# ML estimates for possibly hypothetical materials (not first-principles results)

With ML-r2SCAN, we obtain for BaSc2P4O14 (P-1, No. 2) a bulk modulus of 58 GPa.
With ML-r²SCAN+rVV10, we obtain for TlNa2KI4 (P2/m, No. 10) a mean electron effective mass of 0.5 electron masses.
Calculations on amorphous In0.6Ge0.21W0.19O1.89 with ML-r²SCAN+rVV10 (remark: a learned potential made the glass) yield a Young's modulus of 83 GPa.
Calculations on Br on S's site in Ca3SeS2 (P-3m1) (in the growth that favours it most) with ML-r²SCAN with HSE06 band edges (remark: further charges may be stable) yield a formation energy with Fermi level in mid gap of -1.2 eV.
Calculations on Sr25K2F52 (P1, No. 1) with ML-r²SCAN+rVV10 yield a shear modulus of 30 GPa.
With ML-r²SCAN+rVV10, we obtain for Al3Sc(111) on MoO2(−101) (tugarinovite structure) (remark: this method failed a lab check) a work of separation of 2.3 J/m².
With ML-r²SCAN+rVV10, we obtain for amorphous As56Te44 (remark: a learned potential made the glass) a formation energy of 0.1 eV/atom.
Calculations on InAs/Al0.0625Ga0.9375Sb grown on InP(001) with ML-HSE06 + spin-orbit coupling (remark: this method failed a lab check) yield a hole barrier from the first layer into the second of -0.7 eV.